| compound | theory | remark | interface separation energy [J/m^2] |
|---|---|---|---|
| Fm-3m CoSi2(110) on Fm-3m GeTe(110) | ML-r²SCAN+rVV10 | this method failed a lab check | 1.49 |